Machine-learning estimates, not calculations

According to ML-DFT-HSE06, the Nb_B-S_N associate in c-BN (remark: shallow levels aren't counted) has a (+1/0) thermodynamic transition level above the valence band edge of 4.27 eV.
At the ML-predicted DFT-HSE06 level, the Pt_Si-Sn_Ge associate in zinc-blende SiGe [F-43m] (alloy with ordered site occupancy) shows a binding energy for Fermi level at the conduction band minimum (positive = bound) of 0.14 eV.
According to estimated DFT-HSE06, Be on Si's site next to Zn on Si's site in α-quartz SiO2 [P3221] has a binding energy for Be_Si′ + Zn_Si′′ → (Be_Si-Zn_Si)′′′ (positive = bound) of -0.96 eV.
At the surrogate DFT-HSE06 level, the Ag_In-Hf_In associate in c-In2O3 shows a binding energy for Ag_In′ + Hf_In^{•} → (Ag_In-Hf_In)^{×} (positive = bound) of 0.63 eV.
At the surrogate DFT-HSE06 level, Al_i diffusion in tetragonal ZrO2 [P4_2/nmc] (+1 charge state) shows a migration barrier of 1.8 eV.
According to ML-estimated DFT-HSE06, the Al_Hf-K_i associate in HfO2 [Pca2_1] (remark: shallow levels aren't counted) has a (0/-2) thermodynamic transition level above the valence band edge of 5.92 eV.
According to ML-DFT-HSE06, the C_Si-Li_Si associate in diamond cubic Si [Fd-3m] has a binding energy for neutral pair from neutral constituents (positive = bound) of 0.92 eV.
According to ML-estimated DFT-HSE06, the Si_Ti-N_i associate in rutile TiO2 [P4_2/mnm] (remark: shallow levels aren't counted) has a (+2/+1) thermodynamic transition level above the valence band edge of 1.58 eV.
At the ML-predicted DFT-HSE06 level, the Co_i-Mn_i associate in diamond (C) shows a binding energy for Co_i^{•} + Mn_i^{•} → (Co_i-Mn_i)^{••} (positive = bound) of -0.05 eV.
According to ML-DFT-HSE06, N_i diffusion in rock-salt MgO [Fm-3m] (+3 charge state) has a migration barrier of 1.44 eV.
According to ML-estimated DFT-HSE06, the Ag_Ga-Be_Ga associate in β-Ga2O3 (remark: shallow levels aren't counted) has a (-2/-3) thermodynamic transition level below the conduction band edge of 1.65 eV.
According to ML-predicted DFT-HSE06, C migration by the vacancy mechanism in InP [F-43m] (zinc-blende, on P's site, paired with a vacancy of P, charge -2) has a migration barrier of 2.2 eV.
According to ML-DFT-HSE06, the C_i-Mn_i associate in rutile SnO2 (remark: shallow levels aren't counted) has a (+1/0) thermodynamic transition level below the conduction band edge of 0.22 eV.
According to ML-DFT-HSE06, the Al_Zn-Y_In associate in InGaZnO4 [P2/m] (alloy with ordered site occupancy) has a binding energy for Al_Zn^{•} + Y_In^{×} → (Al_Zn-Y_In)^{•} (positive = bound) of 0.05 eV.
At the ML-estimated DFT-HSE06 level, Ga on Al's site next to La on Al's site in α-Al2O3 [R-3c] shows a binding energy for Ga_Al′′ + La_Al^{×} → (Ga_Al-La_Al)′′ (positive = bound) of 0.45 eV.
At the surrogate DFT-HSE06 level, the Se_O-Te_O associate in cubic Y2O3 (remark: shallow levels aren't counted) shows a (+3/+2) thermodynamic transition level below the conduction band edge of 4.55 eV.
According to estimated DFT-HSE06, the Ag_Si-Al_Si associate in β-Si3N4 [P6_3/m] has a binding energy for Ag_Si′′′ + Al_Si′ → (Ag_Si-Al_Si)′′′′ (positive = bound) of -1.62 eV.
According to estimated DFT-HSE06, Nb migration by the vacancy mechanism in SiC [F-43m] (3C, on Si's site, paired with a vacancy of Si, charge 0) has a migration barrier of 5.23 eV.
According to ML-predicted DFT-HSE06, the Cu_i-Fe_i associate in zircon (ZrSiO4) (remark: shallow levels aren't counted) has a (+5/+4) thermodynamic transition level above the valence band edge of 0.92 eV.
At the ML-predicted DFT-HSE06 level, the Ca_Zr-Vac_Hf associate in HfZrO4 [Pc] (alloy with ordered site occupancy) shows a binding energy for neutral pair from neutral constituents (positive = bound) of 1.41 eV.
According to ML-estimated DFT-r2SCAN, migration of the H_N–Vac_N pair in rock-salt ZrN [Fm-3m] has a migration barrier of 2.48 eV.
At the ML-estimated DFT-HSE06 level, the Ca_Al-P_Al associate in wurtzite AlN (remark: shallow levels aren't counted) shows a (-1/-3) thermodynamic transition level above the valence band edge of 5.39 eV.
According to ML-predicted DFT-HSE06, the Sn_Si-Vac_Si associate in sinoite (Si2N2O) (remark: shallow levels aren't counted) has a (-2/-3) thermodynamic transition level above the valence band edge of 4 eV.
At the surrogate DFT-HSE06 level, the Fe_Ge-N_O associate in argutite (GeO2) (remark: shallow levels aren't counted) shows a (+3/+1) thermodynamic transition level above the valence band edge of 0.73 eV.